To the reader: each result here is what a machine-learned model estimates the named functional would give, not a calculation or measurement. Some random noise has been added.

Q: What is the ML-predicted HSE06 pair binding strength (energy by which the neutral pair lies below its separate neutral constituents) for a defect pair in SiGe with the Mg-on-Ge substitution next to the Cr-on-Si substitution? A: 1.27 eV.
The predicted segregation energy for Ga at a site normally held by Ge at an interface site in the TiAl3/Ge(001) stack (remark: an idealized interface), using ML-predicted r2SCAN, is -1.0 eV.
The ML-predicted HSE06 pair binding energy (neutral charge states, negative if unbound) for Si substituting for O immediately neighbouring an extra H atom between lattice sites in quartz-type GeO2 is 2.3 eV.
Based on ML-predicted HSE06, the total vacancy-dopant binding energy for the vacancy-dopant cluster Se2B2V in Ge (Fd-3m) (remark: all defects neutral) is estimated at 4.8 eV.
Going by ML-predicted HSE06, the binding energy of the added interstitial for the dopant-decorated vacancy As3V in germanium after capturing interstitial H (remark: all defects neutral) should be 2.5 eV.
The ML-predicted r2SCAN result for the best-site segregation energy (interface minus semiconductor interior) of substitutional Mg at the boundary between SiGe(110) and a film of NbSi2 (CrSi2 type) (remark: an idealized interface) is -1.9 eV.
Density functional theory with ML-predicted r2SCAN puts the relaxed work of adhesion for an interface holding 6.5 Si atoms per square nanometre between Pb(111) and Hf-ended aluminium diboride-type HfB2(0001) (remark: not checked against measurements) at 1.3 J/m².
Result for interstitial W next to substitutional Na on the Ca site in fluorite CaF2, ML-predicted HSE06 level, pairing energy (isolated neutral defects minus neutral pair, positive if bound): 7.7 eV.
For the sequential binding energy (energy with which the preformed neutral cluster holds one further neutral interstitial) of the Ta_i defect trapped by the Zn3V cluster in Si, ML-predicted HSE06 yields 2.38 eV.
Note that the ML-predicted HSE06 trap binding energy (last interstitial only, all species neutral, positive if trapped) for a single N interstitial held at a vacancy with three Te on neighbouring lattice sites in silicon is 1.9 eV.
Method: ML-predicted HSE06; property: pairing energy (isolated neutral defects minus neutral pair, positive if bound); structure: one Zr atom in an interstitial position paired with one Re atom in place of a host Ga atom at nearest-neighbour distance in zinc-blende GaSb; value: 1.85 eV.
The ML-predicted HSE06 prediction for the binding energy (energy released when two neutral defects form a neutral pair) of the 1NN complex of one Mn atom in place of a host Al atom with H on the N sublattice in wurtzite AlN is 1.3 eV.
For an extra Ni atom between lattice sites in the first coordination shell of the Cr interstitial in GaN (P63mc), the binding energy (separated minus paired, all defects neutral) expected from ML-predicted HSE06 is 2.0 eV.
Entry for a defect pair in Si (Fd-3m) with the Nb_i defect next to a single In atom replacing Si: ML-predicted HSE06 binding energy (neutral pair relative to its separate neutral parts, positive if bound) = 1.4 eV.
Within the ML-predicted HSE06 approximation, the pair binding energy for substitutional Bi on the Si site adjacent to substitutional H on the Ge site in SiGe (remark: all defects neutral) takes the value 2.2 eV.
With ML-predicted r2SCAN, the solute segregation energy (energy with the dopant at its preferred interface site less that with it in the semiconductor) for the ZrSi (FeB type)/Ge(001) heterointerface hosting an interstitial Ru atom (remark: an idealized interface) is -3.1 eV.
ML-predicted HSE06 predicts the binding energy (drop in energy from two distant neutral defects to one neutral pair) for the defect formed when a vacancy left by a missing O atom captures one Zn atom in an interstitial position in SiO2 to be 2.7 eV.
